hexagonal BaAgSb(10-12)/hexagonal GaN(10-10) junction | ML-r²SCAN+rVV10 (remark: this method failed a lab check) | work of separation per unit area: 1.29 J/m²
cubic BaF2(111)/cubic Mg2Ge(111) junction | ML-r²SCAN+rVV10 (remark: this method failed a lab check) | work of separation per unit area: 0.68 J/m²
cubic SrTl(110)/perovskite Ti3AlC(100) junction | ML-r²SCAN+rVV10 (remark: this method failed a lab check) | work of separation per unit area: 1.77 J/m²
hexagonal MoS2(0001)/cubic CdTe(110) junction | ML-r²SCAN+rVV10 (remark: this method failed a lab check) | work of separation per unit area: 0.20 J/m²
tetragonal Rb2CaH4(001)/tetragonal AgAuF4(110) junction | ML-r²SCAN+rVV10 (remark: this method failed a lab check) | work of separation per unit area: 1.03 J/m²
hexagonal Ti2AlC(0001)/antifluorite Li2O(111) junction | ML-r²SCAN+rVV10 (remark: this method failed a lab check) | work of separation per unit area: 0.74 J/m²
antifluorite Rh2P(111)/tetragonal InGaSb2(001) [zincblende (100)] junction | ML-r²SCAN+rVV10 (remark: this method failed a lab check) | work of separation per unit area: 1.76 J/m²
monoclinic CuAl(001)/tetragonal MnPd(110) junction | ML-r²SCAN+rVV10 (remark: this method failed a lab check) | work of separation per unit area: 3.11 J/m²
Fm-3m Co2MnSn(100) on Im-3m Mo(110) | ML-r²SCAN+rVV10 (remark: this method failed a lab check) | work of separation per unit area: 5.25 J/m²
orthorhombic Nb3B4(001)/cubic CdS(111)A junction, lattice match 2 | ML-r²SCAN+rVV10 (remark: this method failed a lab check) | work of separation per unit area: 2.45 J/m²
Pnma Cd2GeAs4(100) on Immm Rb2PtS2(011) | ML-r²SCAN+rVV10 (remark: this method failed a lab check) | work of separation per unit area: 0.40 J/m²
Cmcm Ta3N5(001) on R-3m Sb2Te2Se(0001) | ML-r²SCAN+rVV10 (remark: this method failed a lab check) | work of separation per unit area: 0.51 J/m²
P4/mbm Hf3Si2(100) on P213 PtAl(100) | ML-r²SCAN+rVV10 (remark: this method failed a lab check) | work of separation per unit area: 3.34 J/m²
cubic CdSe(110)/C15 PrMg2(100) junction | ML-r²SCAN+rVV10 (remark: this method failed a lab check) | work of separation per unit area: 1.75 J/m²
trigonal SrMg2Sb2(10-11)/2H-AgAlO2(11-20) junction | ML-r²SCAN+rVV10 (remark: this method failed a lab check) | work of separation per unit area: 1.26 J/m²
Fddd Sc2Se3(001) on Pnma CsPbBr3(010) | ML-r²SCAN+rVV10 (remark: this method failed a lab check) | work of separation per unit area: 0.63 J/m²